Surrogate-model predictions for real and hypothetical materials (not simulated directly).

KNbO3/Sr0.5Ca0.5Sn0.25Ti0.75O3 on KTaO3(001) was studied in an ML model of a dielectric-dependent hybrid+SOC (remark: this method failed a lab check), where its electron barrier from the first layer into the second equals 0.86 eV.